Estimates, from a fitted model

For each compound: ML-estimated lattice part of the thermal conductivity [W/m·K]; ML-estimated enthalpy of formation [eV/atom]; ML-estimated shear modulus [GPa]
In2Ba5Sb6: 0.72 -0.96 19.1
Eu2Al3Pd (P63/mmc): 3.3 -0.67 35.8
CdSb2P: 1.5 -0.04 19.8
Nb0.86CoSb0.9Pt0.1: 3.9 -0.37 70
GePbS2 (Pnma, no. 62): 1.0 -0.47 18.4
Cu2ZnTe2: 1.8 -0.32 22.1